These calculated values have been blurred a little, so none is exact

[approximate HSE06 hybrid DFT] cubic O3Sc2 (space group Ia-3, cubic), (V_Sc + Si_Sc) complex: binding energy (positive if they attract) (Si_Sc(-1) + v_Sc(-3) → Si_Sc–v_Sc(-4)) = 0.08 eV
[approximate HSE06 hybrid DFT] m-HfO2, (Cu_i + Si_Hf) complex: transition level above valence band (+1/0) = 4.28 eV
[approximate HSE06 hybrid DFT] cubic Y2O3 (space group Ia-3), Ca on Y's site next to Zr on Y's site: binding energy (positive if they attract) (Fermi level at mid-gap) = 0.9 eV
[approximate HSE06 hybrid DFT] low quartz (O2Si), (Sn_Si + P_Si) complex: binding energy (positive if they attract) (P_Si(+1) + Sn_Si(-1) → P_Si–Sn_Si(0)) = 1.48 eV
[approximate HSE06 hybrid DFT] monoclinic O2Zr (space group P21/c, monoclinic), (V_O + C_O) complex (remark: C_O–v_O(+6) may not be converged; the host may rearrange around C_O(+4)): binding energy (positive if they attract) (C_O(+4) + v_O(+2) → C_O–v_O(+6)) = -0.3 eV
[approximate HSE06 hybrid DFT] 4H-CSi, H at an interstitial site next to a vanadium substitutional on Si: transition level above valence band (0/-1) = 1.9 eV
[approximate HSE06 hybrid DFT] α-Al2O3 (space group R-3c, rhombohedral), N_O (remark: N_O(+4) may not be converged): transition level above valence band (+4/+3) = -0.32 eV
[approximate HSE06 hybrid DFT] beta-Ga2O3, (Ti_Ga + Li_Ga) complex: transition level above valence band (0/-1) = 1.24 eV